Machine-learning estimates, not calculations

{"compound": "K (110) deposited on HfN (001)", "method": "ML-r²SCAN+rVV10", "remark": "this method has passed no lab check, and failed one on pairs that react", "work of interfacial separation per unit area [J/m2]": 0.6}